Estimates, from a fitted model

Mn3.59La0.41 — ML-estimated melting temperature T_m: 1913 kelvin